Crystal	Symmetry	System	Functional	Remark	Result
GaP₀.₃₁₂₅As₀.₆₈₇₅/Ge₀.₂₅Si₀.₇₅ heterostructure, (001) orientation, at the in-plane lattice constant of Si₀.₉₆₈₇₅Sn₀.₀₃₁₂₅	-	-	ML-HSE06+SOC	this method failed a lab check	hole barrier from the first layer into the second 0.10 eV
rhombohedral As1 Cl3 Cs2 I3 Sn4	R3m	-	ML-r²SCAN	-	energy of formation -1.00 eV per atom
KSb₀.₂₅Nb₀.₇₅O₃/PbSnO₃ heterostructure, (001) orientation, at the in-plane lattice constant of Ca₀.₅Pb₀.₅Zr₀.₅Ge₀.₅O₃	-	-	an ML model of a dielectric-dependent hybrid+SOC	this method failed a lab check	hole barrier from the first layer into the second -0.74 eV
In0.8125Ga0.1875As/Al0.625Ga0.375Sb on GaAs0.375Sb0.625(001)	-	-	ML-HSE06+SOC	this method failed a lab check	electron barrier from the first layer into the second 1.12 eV
triclinic Mn23 Ni7 O40	P1̄	-	ML-r2SCAN+U	-	predicted band gap 0.40 eV
monoclinic Br2 Hf1 I4 In2	C2/m	-	ML-r2SCAN+rVV10	-	hole mass 0.84 m_e
a-HfO₂ covered by crystalline PbTi	-	-	ML-r²SCAN	a learned potential made the glass	unrelaxed work of separation 1.63 J/m²
trigonal Bi5 Ge2	P3̄	-	ML-r2SCAN+rVV10	-	energy of formation 0.11 eV per atom
rhombohedral Mn	R3̄m	dilute Pd dopant	ML-r2SCAN+rVV10	-	heat of solution from its element -0.65 eV
orthorhombic CaTiO₃(010)/monoclinic HfSe₃(101) heterojunction, lattice match 2	-	-	ML-r2SCAN+rVV10 with HSE06 band edges	-	valence offset (film less substrate) -2.50 eV
monolayer α-In2Se3 (tetrahedral In down) on RhTe2	-	-	ML-r2SCAN+rVV10 with HSE06 band edges	this method failed a lab check	electron barrier 0.99 eV
Hf2V2Zn8Cu5Ir3	F-43m	(110) surface	ML-RPBE	-	adsorption energy of S by RPBE -2.45 eV
a-Al₂O₃ covered by NbV, with 7 interfacial O atoms per nm²	-	-	ML-r²SCAN	a learned potential made the glass; this method failed a lab check	effective work function 4.33 eV
TlYMo2O8	I-43m	-	ML-r²SCAN	-	static permittivity 13.5
AlP0.1875Sb0.8125/AlSb on GaSb(001)	-	-	ML-HSE06+SOC	this method failed a lab check	electron barrier from the first layer into the second 0.24 eV
orthorhombic Cu1 Hf3 K2 Se1 Y2	Immm	-	ML-r2SCAN+rVV10	-	shear modulus 17.2 GPa
trigonal O1 Sc2 Ti6	P3m1	-	ML-r²SCAN	-	predicted band gap 0.00 eV
orthorhombic Mg1 O5 Te2	Pbcn	oxygen-site vacancy	ML-DD-RSH-CAM	further charges may be stable	transition level above valence band (+1/0) 1.95 eV
monoclinic F8 In2 Mg1	C2/m	-	ML-optB86b-vdW	-	predicted band gap 3.97 eV
hexagonal Cu3 Ir2 Mg3 Pt6 Ta10	P6̄2m	neutral magnesium-site vacancy, Mg-rich	ML-r²SCAN	-	defect formation energy 2.24 eV
rhombohedral Ni6 O9 W1(101̄4) surface	R3̄	from the bulk band edges	ML-HSE	-	ionization potential 6.60 eV
Ba7Ag7Bi17Au8	P21/m	-	ML-r2SCAN+rVV10	-	predicted band gap 0.00 eV
tetragonal Mn5 Si3(102) surface	I4/mcm	-	ML-RPBE	-	adsorption energy of H by RPBE -0.62 eV
monoclinic Ga20 O48 V1 Y11	C2	-	ML-r²SCAN	-	shear modulus 72 GPa